Surrogate-model predictions

Task: estimate the surrogate r2SCAN+rVV10 result for a film of V₃Ge(100) on Ni₂B(101).
Answer: work of separation 4.26 J/m^2